# Learned estimates of DFT results for materials that may not exist (not calculations)

With ML-r2SCAN+rVV10, we obtain for the Bi_Se + Se_Bi antisite pair in Ag10BiBrSe5Te5 (space group Cmcm) (charge: 0) an energy cost of swapping two nearby atoms of 1.2 eV.